In in the Ag matrix (T = 650 K) by ML-r²SCAN → Gibbs energy of GB segregation -0.12 eV